Approximate values from a learned model for real and hypothetical materials (not first-principles results):

* trigonal Cu2BaGeS4 (No. 152), Ga-for-Ge substitution (Ga_Ge), in the growth that favours it most: ML-r2SCAN with HSE06 band edges (remark: further charges may be stable) charge-state 0 formation energy (EF at the VB maximum) 0.92 eV
* orthorhombic Zn3IrSr4 (No. 25): ML-r²SCAN elastic stiffness constant C11 50 GPa
* rhombohedral Rh2InZnAl6 (No. 166): ML-r²SCAN λ at the reflectance dip 545 nm
* hexagonal Pb2Be2Mg3F14 (No. 189): ML-r2SCAN shifted to the HSE06 gap refractive index n (λ → ∞) 1.567